* K6CuB4O10 [Imm2, #44]: ML-r2SCAN and HSE06 total infrared intensity 11622 km/mol
* CdNiO2 [Cmcm, #63]: ML-r²SCAN total infrared intensity 2123 km/mol
* LaYTe2S [P-1, #2]: ML-r2SCAN+rVV10 and r2SCAN total infrared intensity 2079 km/mol
* AgBO2 (silver metaborate) [R3c, #161]: ML-r²SCAN total infrared intensity 2919 km/mol